| crystal | space group | case | functional | surface energy per unit area [J m-2] |
|---|---|---|---|---|
| NaCrSe2 (10-12) surface | #194 | - | ML-r²SCAN | 0.60 |
| CaSi2O5 | Pbam | (101) surface | ML-r²SCAN | 1.17 |